Surrogate-model predictions

Crystal  System  Functional  Result
polar orthorhombic HfO2  nearest-neighbour pair of substitutional Nb on the Hf site and interstitial Cr  ML-HSE06  pair binding energy (Nb_Hf(+1) + Cr_i(+3) → Nb_Hf–Cr_i(+4)) -0.23 eV
θ-Al2O3  C_O-N_i complex  ML-predicted HSE06  fixed-charge binding energy (q = +3) 3.8 eV
wurtzite GaN  Lu_Ga-Mg_Ga complex  ML-HSE06  binding energy (positive if they attract) (Lu_Ga(0) + Mg_Ga(0) → Lu_Ga–Mg_Ga(0)) 0.09 eV